Surrogate-model predictions

Crystal  Theory  Remark  Result
P4/nmm SmSF(001)/Pnma CaSnO₃(010) interface  surrogate r²SCAN+rVV10  -  separation work 1.48 J/m^2
P-6m2 ZrTe(10-10) on Cmc21 Gd3GaO6(110)  surrogate r²SCAN+rVV10  this method failed a lab check: work of separation  separation work 0.39 J/m^2
Pm3̄m ScRh₃(100)/R3̄m Ti₅Al₂C₃(0001) interface  surrogate r²SCAN+rVV10  -  separation work 5.89 J/m^2
R-3m KYS2(10-11) on R-3m RbHoSe2(0001)  surrogate r²SCAN+rVV10  -  separation work 0.64 J/m^2
Pnma NiGe(101)/P6₃/mmc C(0001) interface  surrogate r²SCAN+rVV10  -  separation work 0.39 J/m^2
P4/mmm TiAl(101)/P2₁3 PtAl(100) interface  surrogate r²SCAN+rVV10  -  separation work 3.4 J/m^2
P4/nmm PrSF(001) on R-3m KLaS2(10-14)  surrogate r²SCAN+rVV10  -  separation work 0.46 J/m^2
P6/mmm SrAg₅(112̄1)/I4/mmm TiGa₃(112) interface  surrogate r²SCAN+rVV10  -  separation work 1.87 J/m^2
P63/mmc PtSb(10-10) on P63/mmc C(0001)  surrogate r²SCAN+rVV10  -  separation work 0.3 J/m^2
P4/mmm MnIr(101)/Im3̄m Cs(100) interface  surrogate r²SCAN+rVV10  -  separation work 1.05 J/m^2
Ce(111) on HfSi(111) (FeB structure)  surrogate r²SCAN+rVV10  this method has passed no lab check, and failed one on pairs that react  ideal work of separation (W_sep) 2.75 J/m^2
Cmce Ga(001)/Pm3̄m Cu₃Au(111) interface  surrogate r²SCAN+rVV10  -  separation work 2.32 J/m^2
Pm3̄m ZrIr₃(110)/Cmcm YGe₃(021) interface  surrogate r²SCAN+rVV10  -  separation work 4.06 J/m^2
Pm3̄m Ti₃InN(100)/Pm3̄m ScAl₃(100) interface  surrogate r²SCAN+rVV10  -  separation work 3.76 J/m^2
Cmcm CaAg(010)/P6₃/mmc Zn(0001) interface  surrogate r²SCAN+rVV10  -  separation work 1.54 J/m^2
Pnma PdGe(011) on P4/nmm BiOF(001)  surrogate r²SCAN+rVV10  this method failed a lab check: work of separation  separation work 0.45 J/m^2
P6₃/mmc Cd(0001)/R3̄m TlBiS₂(101̄4) interface  surrogate r²SCAN+rVV10  this method failed a lab check: work of separation  separation work 0.59 J/m^2
P4̄2₁c Pd₄S(001)/P2₁3 CoSi(100) interface  surrogate r²SCAN+rVV10  -  separation work 3.72 J/m^2
Im3̄m V(110)/P6/mmm YSi₂(112̄0) interface  surrogate r²SCAN+rVV10  -  separation work 3.41 J/m^2
F-43m AlAs(110) on I4/mmm Bi2O2Te(103)  surrogate r²SCAN+rVV10  -  separation work 1.11 J/m^2
P4132 Nb3Al2C(110) on R-3m LiPb(01-12)  surrogate r²SCAN+rVV10  -  separation work 1.75 J/m^2
P63/mmc Zr2InN(0001) on C2/m Nb6C5(021)  surrogate r²SCAN+rVV10  -  separation work 3.75 J/m^2
P6₃/mmc Hf(0001)/Cmcm TiSi₂(001) interface  surrogate r²SCAN+rVV10  -  separation work 4.17 J/m^2
Rh(001) on NaCl(001) (rock salt structure)  surrogate r²SCAN+rVV10  this method failed a lab check: a work of adhesion's change between two substrates  ideal work of separation (W_sep) 0.6 J/m^2